Machine-learned estimates follow: all values approximate what the named method would give, and none is a calculation or measurement. Some random noise has been added.

Next is a vacancy of Cu next to Ga on Cu's site in Cu2O (Pn-3m), where ML-estimated DFT-HSE06 puts the binding energy E_b for neutral pair from neutral constituents (> 0 is attractive) at 2.24 eV.
Within ML-estimated DFT-HSE06, the complex binding energy (neutral defects, positive if bound) for the Co_i–W_i pair in zinc-blende GaAs (F-43m) comes to 1.21 eV.
Density functional theory with ML-estimated DFT-HSE06 puts the pairing energy (neutral pair from neutral constituents, positive if bound) for the Co–vacancy pair (Co_Ge–Vac_Ge) in Ge at 1.1 eV.
The predicted pair binding energy for neutral pair from neutral constituents (positive means attraction) for the Hf_i-Pd_i complex in silicon-I, using ML-estimated DFT-HSE06, is 1.3 eV.
For a single Si atom replacing Ge at the boundary between germanium (110) and a film of pentatitanium trisilicide (Mn5Si3 type) (remark: an idealized interface), the best-site segregation energy expected from ML-estimated DFT-r2SCAN is -0.4 eV.
Entry for the Cu interstitial at the boundary between silicon (110) and a film of niobium-tin (remark: an idealized interface): ML-estimated DFT-r2SCAN solute segregation energy (energy with the dopant at its preferred interface site less that with it in the semiconductor) = -1.7 eV.
